Estimated by a model fitted to DFT

## cubic Y2O3 (Ia-3), Mg occupying one Y site with Sr occupying one Y site as its nearest neighbour
ML-estimated HSE06 results
pair binding energy at total charge -1: 0.32 eV

## beta-Ga2O3 (C2/m), La atom occupying a Ga site next to Zr substituting for Ga
surrogate HSE06 results
remark: shallow levels aren't counted
transition level above valence band (+2/+1): 0.32 eV

## rhombohedral LaAlO3, Mo_La-Nb_Al complex
estimated HSE06 results
complex binding energy, Mo_La(0) + Nb_Al(+1) → Mo_La–Nb_Al(+1): 0.56 eV

## HfO2 (Pca21), substitutional Lu on the Hf site next to the Sc-on-Hf substitution
estimated HSE06 results
remark: shallow levels aren't counted
transition level above valence band (+1/0): 0.53 eV

## tetragonal SrTiO3 (I4/mcm), Sr monovacancy and Hf substituting for Sr side by side
ML-predicted HSE06 results
binding energy (positive if they attract) (between neutral defects): 5.6 eV

## SiC, O substituting Si and migrating via a Si vacancy in charge state +1, 4H
ML-estimated r2SCAN results
activation energy for migration: 7.06 eV

## ZrSiO4 (I41/amd), aluminum replacing a zirconium atom paired with manganese substituting for silicon
ML-predicted HSE06 results
remark: shallow levels aren't counted
-1/-2 level relative to the VBM: 3.36 eV

## wurtzite ZnO, manganese on the zinc site beside a Mg_Zn substitution
ML-HSE06 results
complex binding energy for total charge +1: 0.05 eV

## zinc-blende GaAs (F-43m), Ta_Ga-O_i pair
ML-HSE06 results
pair binding energy (Ta_Ga(0) + O_i(0) → Ta_Ga–O_i(0)): 0.35 eV

## zinc-blende SiGe (F-43m), complex of As at a Si site and a Pt_Ge substitution, an ordered alloy
ML-estimated HSE06 results
remark: shallow levels aren't counted
energy of the +1/0 transition above the valence band top: 0.34 eV

## crystalline InGaZnO4, with Ga and Zn ordered in rows, S on O's site next to Sr on In's site
surrogate HSE06 results
remark: shallow levels aren't counted
ε(+4/+3) measured down from the conduction band edge: 2.72 eV

## CdTe, Si_Te bound to a nearest-neighbour Te vacancy in charge state 0, zinc-blende
estimated HSE06 results
energy barrier for diffusion (excluding formation): 1.38 eV

## sinoite (Si2N2O), Fe_Si-S_N complex
ML-HSE06 results
complex binding energy for total charge 0: 1.36 eV

## alpha-Al2O3 (R-3c), complex of tantalum substituting for aluminum and an extra, interstitial hydrogen atom
ML-predicted HSE06 results
binding energy (positive if they attract) (Ta_Al(-1) + H_i(-1) → Ta_Al–H_i(-2)): 1.03 eV

## zinc-blende ZnTe, Ga on Zn's site next to Nb on Zn's site
ML-predicted HSE06 results
remark: shallow levels aren't counted
position of the +2/+1 level above the VBM: 1 eV

## zinc-blende GaSb, Zr_Ga–V_Ga complex in charge state -2
surrogate HSE06 results
energy barrier for diffusion (excluding formation): 2.04 eV

## wurtzite BeO, interstitial Sc carrying total charge +3
ML-r2SCAN results
diffusion barrier: 2.09 eV

## rock-salt ZrN, P_Zr-V_Zr pair
surrogate r2SCAN results
activation energy for migration: 3.15 eV

## hexagonal GaN, nearest-neighbor pair of a Ti_Ga substitution and Sc on the Ga site
ML-HSE06 results
remark: shallow levels aren't counted
+1/0 thermodynamic level (from VBM): 2.85 eV

## In2O3, interstitially diffusing As in charge state +1, bixbyite
ML-HSE06 results
migration barrier: 1.45 eV

## anatase TiO2, first-neighbour pair formed by Te occupying one O site and the C_i defect
estimated HSE06 results
remark: shallow levels aren't counted
+2/0 level, VBM-referenced: 3.29 eV

## HfZrO4 (Pc), indium replacing a zirconium atom next to lanthanum in place of one zirconium atom, an ordered alloy
surrogate HSE06 results
remark: shallow levels aren't counted
0/-2 charge-state transition energy above the VBM: 1.21 eV

## rutile GeO2, Mo_Ge with a neighbouring V_Ge, q = -2
estimated HSE06 results
kinetic barrier to long-range diffusion: 3.42 eV

## Mo (Im-3m), I_Mo + V_Mo complex, bcc
ML-predicted r2SCAN results
migration barrier: 1.72 eV